Estimated by a model fitted to DFT

1. α-quartz germanium(IV) oxide, complex of a lithium interstitial and silicon incorporated on the germanium sublattice: estimated HSE06 association energy (Fermi level at the host's own trapped hole's level, > 0 is attractive) -0.06 eV
2. α-aluminum(III) oxide (space group R-3c, no. 167), complex of a copper interstitial and phosphorus incorporated on the oxygen sublattice: ML-HSE06 (remark: shallow levels aren't counted) charge-state transition level (1+/0) under the CBM 4.53 eV
3. hexagonal La2O3 (space group P-3m1), interstitial Be next to interstitial Cu: ML-predicted HSE06 association energy (EF at the CBM, > 0 is attractive) 0.42 eV
4. 3C-SiC (space group F-43m), Te on Si's site next to vanadium (V, which isn't a vacancy) on C's site: surrogate HSE06 (remark: shallow levels aren't counted) charge-state transition level (2+/1+) referenced to the VBM 1.88 eV
5. zinc-blende SiGe (space group F-43m), Ga on Si's site next to interstitial Ni, an ordered alloy: estimated HSE06 association energy (EF at midgap, > 0 is attractive) 0.11 eV
6. fluorite-type calcium difluoride (space group Fm-3m, no. 225), sulfur hopping between interstitial positions, charge state +2: ML-predicted r2SCAN migration barrier 1.24 eV
7. C (space group Fd-3m), Si on C's site next to interstitial F: estimated HSE06 association energy (Si_C^0 + F_i^1- -> (Si_C–F_i)^1-, > 0 is attractive) -0.22 eV
8. monoclinic HfO2 (space group P21/c), Ca on Hf's site next to Fe on Hf's site: ML-predicted HSE06 association energy (Ca_Hf^0 + Fe_Hf^0 -> (Ca_Hf–Fe_Hf)^0, > 0 is attractive) 0.72 eV
9. beta-gallium sesquioxide, complex of tantalum incorporated on the gallium sublattice and carbon incorporated on the oxygen sublattice: ML-predicted HSE06 association energy (EF at midgap, > 0 is attractive) -0.74 eV
10. cubic yttrium sesquioxide, complex of calcium incorporated on the yttrium sublattice and boron incorporated on the yttrium sublattice: surrogate HSE06 (remark: shallow levels aren't counted) charge-state transition level (0/1-) referenced to the VBM 1.3 eV
11. rhombohedral LaAlO3 (space group R-3c), Fe on Al's site next to Mn on Al's site: ML-HSE06 association energy (neutral pair from neutral constituents, > 0 is attractive) 0.22 eV
12. elemental silicon (Si), complex of a substitutional zinc impurity and a substitutional indium impurity: estimated HSE06 association energy (neutral pair from neutral constituents, > 0 is attractive) 1.47 eV